ML-r2SCAN+rVV10 predicts that a neutral vacancy on the selenium sublattice (V_Se) in rhombohedral germanium monoselenide (R3m) (at the Se-rich extreme) has an E_form of 2.3 eV.
ML-DFT (r2SCAN) gives a neutral vacancy on the palladium sublattice (V_Pd) in tetragonal Pd₂YGe₂ (I4/mmm) (at the Pd-rich extreme) an E_form of 1.3 eV.